Machine-learning estimates, not calculations

monoclinic HfO2, substitutional As on the Hf site and C at a site normally held by Hf on neighbouring sites by ML-HSE06 (remark: shallow levels aren't counted) → charge transition level (-3/-5) below the conduction band minimum 0.65 eV
monoclinic ZrO2, nearest-neighbor pair of Te substituting for O and a N atom occupying an O site by ML-estimated HSE06 → binding energy (positive if they attract) (N_O(+3) + Te_O(+2) → N_O–Te_O(+5)) 1.23 eV
wurtzite GaN, Mn on Ga's site next to Ta on Ga's site by ML-predicted HSE06 → binding energy when E_F lies at the valence band's top -0.98 eV
theta-Al2O3 (C2/m), Ag occupying one Al site in the first coordination shell of a single C atom replacing O by ML-estimated HSE06 → complex binding energy, Ag_Al(-2) + C_O(-2) → Ag_Al–C_O(-4) -1.46 eV
4H-SiC, Re(i)(+2) by estimated HSE06 → migration barrier 2.85 eV
elemental silicon, substitutional Ga next to vanadium at an interstitial site by ML-estimated HSE → binding energy (positive if they attract) (Ga_Si(-1) + vanadium_i(+1) → Ga_Si–vanadium_i(0)) 0.66 eV
HfZrO4 (Pc), Mg occupying one Hf site in the first coordination shell of Li on the Zr sublattice, an ordered alloy by estimated HSE06 → energy released by the reaction Li_Zr(0) + Mg_Hf(-2) → Li_Zr–Mg_Hf(-2) 0.85 eV